Rough figures, taken from calculations and perturbed at random.

For reference, the approximate PBE0 pairing energy (positive = bound) for (Ba_Hf-S_O)^2- from Ba_Hf^2- + S_O^0 for the S–Ba complex (S_O–Ba_Hf) in monoclinic hafnium dioxide (P21/c) is about 0.29 eV.
The approximate r2SCAN (VASP, unrelaxed) result for the ΔSBH for electrons of Sb substituting for Si in plane 4 (site 6, 4 Si neighbors) at the a-Ti0.50Si0.50/Si interface, wide sample 6 is -0.46 eV.
Entry for a SrIn2O4(001)/SiGe(110) junction: approximate r2SCAN+rVV10 with HSE06 band edges valence band lineup (film measured from the substrate) = about -2.35 eV.
The approximate r²SCAN value of the metastable (2-/3-) thermodynamic transition level above the valence band edge for a Sc-site vacancy (V_Sc) in cubic scandium(III) oxide is about 1.27 eV.
The three-dimensional migration energy that approximate HSE06 assigns to Li_i diffusion in indium sesquioxide (Ia-3, bixbyite, q=+1) is about 0.27 eV.
Next is an IrSi3 electrode on HfO2 (remark: a learned potential made the glass), where approximate r²SCAN puts the unrelaxed W_sep at about 2.4 J/m².
The approximate r2SCAN+rVV10 with HSE06 band edges result for the valence band lineup (film measured from the substrate) of an InGaSb2(001) [zincblende (100)]/PtS(110) junction is about 1.3 eV.
We report the approximate HSE06 (Ansatz, unrelaxed) E_seg relative to the bulk for P_Ge on the film side of the a-Ti0.50(Si,Ge)0.50/Si0.5Ge0.5 contact (sample 4, site 3, neighbors: 4 Ti + 2 Ge + 1 Si) as about -1.3 eV.
In approximate HSE06, the energy at the top of the highest solute-atom jump associated with Ti-vacancy-assisted migration of Ti-site Al in titania (I41/amd, anatase, q=-5) (remark: The guest and the vacancy have formal charges of one sign, so they may repel, and be kept together only by the definition) is 2.08 eV.
In approximate HSE06, the pairing energy (positive = bound) for neutral defects associated with the P–F complex (P_Ge–F_O) in alpha-quartz germanium oxide (P3121) (remark: F_O–P_Ge(0) has rearranged away from the named sites) is 2.18 eV.
What does approximate HSE06 give for the pairing energy (positive = bound) for Fermi level at the conduction band minimum of the N–F complex (N_O–F_O) in β-gallia (C2/m)? 0.76 eV.
Applied to the H–Sn complex (H_i–Sn_In) in CuAu-type InGaAs2 (atomically ordered alloy), approximate HSE06 gives the pairing energy (positive = bound) for neutral defects as -0.60 eV.
The p-type Schottky barrier obtained with approximate r2SCAN with HSE06 band edges for WGe2 on AlGaN2(10-10) (remark: this method failed its lab check) is about 2.34 eV.
The table lists the approximate HSE06 partitioning energy (bulk Ge minus bulk Si0.25Ge0.75) for the H interstitial at the interface between the Ge layer and the underlying Si0.25Ge0.75(001) (sheet concentration of 1.59×10¹⁴ atoms/cm²) (remark: the alloy is an ordered stand-in) as 0.10 eV.
Applied to the N–Hf complex (N_O–Hf_Zr) in m-zirconium oxide, approximate r²SCAN gives the lowest total energy found for defects 4.05 Å apart minus that of the nearest pair in the -1 charge state as about 0.05 eV.
